Estimates for ideal, clean interfaces

Task: estimate the ML-predicted r2SCAN+rVV10 result for cubic TaN(100) on top of Zr(0001).
Answer: work of separation 3.8 J/m²

Q: What does ML-predicted r2SCAN+rVV10 give for Sc(0001) on top of HfO2(001) (tetragonal zirconia type) (remark: this method failed a lab check: a work of adhesion's change between two substrates)?
A: The work of separation is 2.47 J/m².

Q: What does ML-predicted r2SCAN+rVV10 give for Pt3Te4(0001) on top of Na2PtO2(011) (remark: this method failed a lab check: work of separation)?
A: The work of separation is 0.52 J/m².

Q: What does ML-predicted r2SCAN+rVV10 give for PrMg(100) on top of SrMg(100)?
A: The work of separation is 1.33 J/m².

Task: estimate the ML-predicted r2SCAN+rVV10 result for Sb2S3(100) on top of CaZrO3(100).
Answer: work of separation 0.74 J/m²

Task: estimate the ML-predicted r2SCAN+rVV10 result for AgMg(110) on top of GeO2(0001) (quartz type) (remark: this method failed a lab check: a work of adhesion's change between two substrates).
Answer: work of separation 0.58 J/m²

Q: What does ML-predicted r2SCAN+rVV10 give for CaHI(001) on top of TlBr(110)?
A: The work of separation is 0.22 J/m².

Task: estimate the ML-predicted r2SCAN+rVV10 result for Ir(110) on top of hexagonal La(0001).
Answer: work of separation 4.72 J/m²